Cs6CdTl6Sn6 [#35] by ML-r2SCAN (remark: without LO-TO splitting) → top optical phonon 182 cm-1
Y3P [#62] by ML-r2SCAN (remark: without LO-TO splitting) → top optical phonon 258 cm-1